Machine-learning estimates, not calculations

With ML-r2SCAN+rVV10, we obtain for the Mg(0001)/MgV2O6(10-1) interface (remark: this method failed a lab check: work of separation) a separation work of 1.94 J/m².
With ML-r2SCAN+rVV10, we obtain for the LaPd3(100)/Nb(110) interface a separation work of 4.28 J/m².
With ML-r2SCAN+rVV10, we obtain for the PtAl(110)/Sr2TiO4(110) interface (remark: this method failed a lab check: work of separation) a separation work of 1.62 J/m².
Calculations on the NaErS2(0001)/Cu2HgSiSe4(010) interface with ML-r2SCAN+rVV10 yield a separation work of 0.34 J/m².
With ML-r2SCAN+rVV10, we obtain for the ScNi2(110)/NiSi2(110) interface a separation work of 3.71 J/m².
With ML-r2SCAN+rVV10, we obtain for Ni(111) deposited on MoO2(−101) (tugarinovite structure) (remark: this method has passed no lab check, and failed one on pairs that react) an ideal work of separation (W_sep) of 1.81 J/m².
Calculations on the Ta5B6(010)/RbAlF4(001) interface with ML-r2SCAN+rVV10 (remark: this method failed a lab check: work of separation) yield a separation work of 0.25 J/m².
With ML-r2SCAN+rVV10, we obtain for Fe(110) deposited on TiO2(101) (rutile structure) (remark: this method failed a lab check: a work of adhesion's change between two substrates) an ideal work of separation (W_sep) of 1.97 J/m².
Calculations on Hf(0001) deposited on Ti-ended Ti2AlN(0001) (211 MAX structure) with ML-r2SCAN+rVV10 (remark: this method has passed no lab check, and failed one on pairs that react) yield an ideal work of separation (W_sep) of 4.43 J/m².
Calculations on Ni(111) deposited on TiO2-ended SrTiO3(001) (cubic perovskite structure) with ML-r2SCAN+rVV10 (remark: this method failed a lab check: a work of adhesion's change between two substrates) yield an ideal work of separation (W_sep) of 1.55 J/m².
Calculations on P4/mmm SrNb4O6(001) on Pm-3m ThTe(100) with ML-r2SCAN+rVV10 yield a separation work of 2.5 J/m².
With ML-r2SCAN+rVV10, we obtain for the Sr(0001)/V8N(110) interface a separation work of 1.82 J/m².